Surrogate-model predictions for known or invented materials (not first-principles results)

YIn3–SiGe(001) interface / ML-r²SCAN with HSE06 band edges (remark: this method failed a lab check) / Schottky barrier Φp: 0.69 eV
barium monosilicide–AlGaN2(0001) interface / ML-r²SCAN with HSE06 band edges (remark: this method failed a lab check) / Schottky barrier Φp: 3.54 eV
Pd5B2–InGaAs2(001) interface / ML-r²SCAN with HSE06 band edges (remark: this method failed a lab check) / Schottky barrier Φp: 0.47 eV
V3Pd on 6H-SiC(0001) / ML-r²SCAN with HSE06 band edges (remark: this method failed a lab check) / Schottky barrier Φp: 2.13 eV
VH2 on AlN(10-10) / ML-r²SCAN with HSE06 band edges (remark: this method failed a lab check) / Schottky barrier Φp: 3.18 eV
Ca5Au3–silicon(110) interface / ML-r²SCAN with HSE06 band edges (remark: this method failed a lab check) / Schottky barrier Φp: 0.59 eV
Hf5Si3–silicon(110) interface, with segregated Pd / ML-r²SCAN with HSE06 band edges (remark: this method failed a lab check) / Schottky barrier Φp: 0.62 eV
ScCu–SiGe(001) interface / ML-r²SCAN with HSE06 band edges (remark: this method failed a lab check) / Schottky barrier Φp: 0.76 eV